1. LaNbO4(010)/Cu3NbS4(110) stack: ML-r²SCAN+rVV10 with HSE06 band edges valence band step from the substrate to the film -2.72 eV
2. Fm-3m ThO2(111) on P-4m2 AlGaAs2(100) [zincblende (110)], fit 2: ML-r²SCAN+rVV10 (remark: this method failed a lab check) separation work 1.37 J/m²
3. ScTaAlOx glass (Sc:Ta:Al = 36:33:31): ML-r²SCAN+rVV10 (remark: a learned potential made the glass) density ρ 5.49 g cm⁻³
4. bilayer VPSe3: ML-r²SCAN+rVV10 (remark: this method failed a lab check) interfacial work of separation 0.281 J/m²